Surrogate-model predictions

ML-predicted HSE06 predicts that the first-neighbour pair formed by Hf at an interstitial site and a vacant O site in monoclinic HfO2 has an energy released by the reaction v_O(0) + Hf_i(0) → v_O–Hf_i(0) of 2.12 eV. ML-estimated HSE06 predicts that the Cd_Zr-Ti_Zr pair in monoclinic ZrO2 (space group P21/c) has a binding energy (positive if they attract) (Cd_Zr(-2) + Ti_Zr(0) → Cd_Zr–Ti_Zr(-2)) of 0.29 eV. ML-predicted r2SCAN gives the F interstitial, q = -1 in TiO2 (rutile) an energy barrier for diffusion (excluding formation) of 0.61 eV. estimated HSE06 predicts that substitutional Cl on the C site adjacent to Ti at a site normally held by Si in 4H-SiC (space group P63mc) (remark: shallow levels aren't counted) has an energy of the +2/+1 transition above the valence band top of 2.09 eV. ML-predicted HSE06 gives a vacancy left by a missing Al atom adjacent to C at a site normally held by O in sapphire (Al2O3) a complex binding energy for total charge -1 of 4.04 eV. ML-estimated r2SCAN gives interstitially diffusing N in charge state -3 in ZnTe (space group F-43m) (zinc-blende) a migration enthalpy of 1.44 eV. ML-HSE06 predicts that a complex of a Cu_C substitution and a Si_C substitution in diamond (C) has a neutral binding energy of 1.09 eV. ML-HSE06 predicts that Mo substituting for In and interstitial Mn side by side in bixbyite In2O3 (space group Ia-3) (remark: shallow levels aren't counted) has a ε(+3/+2) − E_V of 1.68 eV. ML-r2SCAN gives the -2 state of the In_Si–V_Si complex in silicon an activation energy for migration of 2.08 eV. estimated HSE06 gives W on the In sublattice next to Mg substituting for Ga in crystalline InGaZnO4, with Ga and Zn ordered in rows an energy released by the reaction Mg_Ga(-1) + W_In(+1) → Mg_Ga–W_In(0) of 0.35 eV. ML-r2SCAN gives diffusing Sb interstitials in the +1 charge state in garnet Y3Al5O12 a migration energy of 0.78 eV. ML-predicted HSE06 predicts that a F interstitial paired with interstitial O in α-quartz SiO2 has a binding energy for F_i(-1) + O_i(0) → F_i–O_i(-1) of 0.91 eV.